Surrogate-model predictions

Formula  Method  Work of separation [J/m²]
orthorhombic BaPd(010) grown on bct In(001)  estimated r2SCAN+rVV10  1.26